Estimates for ideal, clean interfaces

Compound; Method; Remark; Result
C2/m Ni3Sn4(100) on Cmcm ZrGe2(010); ML-predicted r2SCAN+rVV10; -; work of interfacial separation 2.9 J m-2
orthorhombic YScO3(100)/tetragonal Ga2Te5(101); ML-predicted r2SCAN+rVV10; -; work of interfacial separation 0.94 J m-2
monoclinic Ir4Si5(001)/tetragonal LaOF(001); ML-predicted r2SCAN+rVV10; this method failed a lab check: work of separation; work of interfacial separation 1.45 J m-2
hexagonal TiB2(0001)/rhombohedral InSe(0001); ML-predicted r2SCAN+rVV10; this method failed a lab check: work of separation; work of interfacial separation 2.44 J m-2
cubic ScRh3(100)/cubic LaMg3(100); ML-predicted r2SCAN+rVV10; -; work of interfacial separation 3.7 J m-2
cubic MgSc2S4(100)/orthorhombic Ba3GeO(010); ML-predicted r2SCAN+rVV10; -; work of interfacial separation 1.81 J m-2
trigonal Ta2C(0001)/orthorhombic Cu2GeTe3(121); ML-predicted r2SCAN+rVV10; -; work of interfacial separation 2.94 J m-2
Sb(0001)/polar orthorhombic hafnia-type HfO2(110) interface; ML-predicted r2SCAN+rVV10; this method failed a lab check: a work of adhesion's change between two substrates; work of separation (WoS) 0.58 J m-2
Pnnm RuP2(010) on Pnnm FeAs2(010); ML-predicted r2SCAN+rVV10; -; work of interfacial separation 3.56 J m-2
rhombohedral YI3(0001)/trigonal CaMg2As2(0001); ML-predicted r2SCAN+rVV10; -; work of interfacial separation 0.26 J m-2
cubic NbIr3(100)/tetragonal BaWO4(001); ML-predicted r2SCAN+rVV10; this method failed a lab check: work of separation; work of interfacial separation 1.88 J m-2
Pnma Ir2Si(100) on Pm-3m KMgH3(100); ML-predicted r2SCAN+rVV10; this method failed a lab check: work of separation; work of interfacial separation 1.3 J m-2
rhombohedral NaInSe2(01-12)/rhombohedral RbSmO2(10-14); ML-predicted r2SCAN+rVV10; -; work of interfacial separation 0.48 J m-2
hexagonal LiPd(10-10)/monoclinic Pb2O3(10-1); ML-predicted r2SCAN+rVV10; this method failed a lab check: work of separation; work of interfacial separation 2.21 J m-2
hexagonal ZnS(0001)B/GaSe(0001) (P-6m2); ML-predicted r2SCAN+rVV10; -; work of interfacial separation 0.23 J m-2
cubic La(111)/tetragonal IrO2(110); ML-predicted r2SCAN+rVV10; -; work of interfacial separation 5.25 J m-2